crystal & symmetry & system & method & result \\
\hline
Co2GaSb & No. 12 & - & ML-r²SCAN & shear modulus 66 GPa \\
Mg3Al2Si3As8 (10-2) & No. 14 & - & an ML model of the study of adsorption in HSE06+D4 (starting from r²SCAN's structures) & HSE06-D4 adsorption energy of OH -0.96 eV \\
Sr6Fe6O13 & Cmmm & - & ML-r²SCAN+U & conduction-band effective mass 2.58 m₀ \\
RbTl2UI6 & No. 146 & - & ML-HSE & predicted band gap 2.97 eV \\
RbCuTe3 (021) & No. 15 & - & ML-r²SCAN & specific surface energy 0.16 J/m^2 \\
Cs6IBr5 & C2/m & - & ML-HSE & predicted band gap 5.28 eV \\
Cu2PuTe3 & No. 12 & copper–plutonium anti-site defect pair, charge: 0 & ML-r²SCAN & energy cost of swapping two nearby atoms 1.67 eV \\
TiV2Mo3Pt4 & No. 38 & - & ML-r²SCAN & shear modulus 112 GPa \\